ML estimates for real and hypothetical materials:

| Formula | Space group | Case | Theory | Surface energy [J/m2] |
|---|---|---|---|---|
| Ra2GdOsO6 | Fm-3m | (111) surface | ML-r2SCAN | 1.44 |
| cesium hexafluoroiodate(V) (CsIF6) | R-3 | (21-31) surface | ML-r2SCAN+rVV10 | 0.19 |
| BaPd3O8 | P2_1/m | (001) surface | ML-r2SCAN+U | 0.72 |
| LiPtZr4 | I4/mcm | (101) surface | ML-r2SCAN | 1.62 |
| WZn3 | Immm | (011) surface | ML-r2SCAN | 1.77 |
| Bi3FeNb12O36 | P1 | (10-2) surface | ML-r2SCAN | 0.82 |
| Zr3Co2In7 | Cmmm | (101) surface | ML-r2SCAN | 1.09 |
| AgPdAl2S4 | Pc | (110) surface | ML-r2SCAN | 0.52 |